Output of a DFT surrogate for known or invented materials (not simulated directly):

compound & symmetry & method & average electron effective mass [m₀] \\
\hline
Sr2Sn(OH)8 & P21/c & ML-r2SCAN meta-GGA & 0.47 \\
orthorhombic Gd3O4 & Pnma, no. 62 & ML-r2SCAN meta-GGA & 1.35 \\
triclinic C39H31NO4S & P1, no. 1 & ML-r2SCAN+rVV10 & 10.5 \\
Ba2Ag2ThS5 & C2/m & ML-r2SCAN meta-GGA & 0.71 \\
GeSb2O5 & Cmc21 & ML-r2SCAN meta-GGA & 0.71 \\
CsRb3Mg2Sn2 & Pm & ML-r2SCAN meta-GGA & 0.37 \\
orthorhombic C5H8LiNO4 & P212121, no. 19 & ML-r2SCAN+rVV10 & 7.4 \\
Al4SnSb2Te & Cm & ML-r2SCAN+rVV10 & 0.34 \\
Ba10AlP6HO27 & Pmm2 & ML-r2SCAN meta-GGA & 0.79 \\
monoclinic Sr2Pb(CO3)F5 & P21/c, no. 14 & ML-r2SCAN+U & 2.73 \\
monoclinic Ra2Mn7Cu8O21 & P21/c, no. 14 & ML-r2SCAN+U & 3.7 \\
cubic K2MgNiF6 & Fm-3m, no. 225 & ML-r2SCAN+U & 14.9 \\